Machine-learning estimates, not calculations

Task: estimate the ML-predicted HSE06 result for Sr in place of one Ga atom paired with a missing Ga atom in CuAu-I ordered InGaAs2 (space group P-4m2) (an ordered alloy) (remark: shallow levels aren't counted).
Answer: thermodynamic -1/-2 level above the valence band 0.53 eV

Q: What does ML-HSE06 give for Cd at a site normally held by Hf immediately neighbouring one Y atom in place of a host Hf atom in HfZrO4 (space group Pc) (an ordered alloy) (remark: shallow levels aren't counted)?
A: The ε(-1/-3) referenced to the valence band edge is 1.37 eV.

Q: What does ML-estimated HSE06 give for one Cu atom in an interstitial position directly beside a vacancy on the Si sublattice in 4H-SiC (remark: shallow levels aren't counted)?
A: The distance of the -2/-3 level below the conduction band is 0.22 eV.

Q: What does ML-estimated r2SCAN give for Au_int(-1) in fluorite CaF2?
A: The energy barrier for diffusion (excluding formation) is 1.03 eV.

Q: What does ML-estimated HSE06 give for a nearest-neighbor pair of Sr substituting for Si and C replacing an O atom in α-quartz SiO2 (space group P3221)?
A: The complex binding energy for total charge -4 is -2.41 eV.

Task: estimate the surrogate HSE06 result for interstitial O beside Sb in place of one Zn atom in InGaZnO4 (space group P2/m) (an ordered alloy).
Answer: neutral-state association energy 1.79 eV

Task: estimate the ML-HSE06 result for interstitial W atoms with charge +2 in SnO (tetragonal).
Answer: migration energy 1.32 eV

Task: estimate the ML-r2SCAN result for interstitially diffusing C [0] in In2O3 (bixbyite).
Answer: migration barrier 2.12 eV